Machine-learning estimates for real and hypothetical materials (not calculations):

crystal & space group & functional & energy at which direct absorption first reaches 10 per micrometre [eV] \\
\hline
CaPF$_{7}$ & Pmna & ML-r²SCAN shifted to the HSE06 gap & 10.62 \\
RuBi$_{2}$Nb$_{6}$Hf$_{3}$O$_{26}$ & I-4m2 & ML-r²SCAN+rVV10 shifted to the HSE06 gap & 3.85 \\
CaGd2ZnS5 & Cm & ML-r²SCAN shifted to the HSE06 gap & 3.69 \\
CsCr2GaAgF11 & Imma & ML-r²SCAN+U shifted to the HSE06 gap & 6.61 \\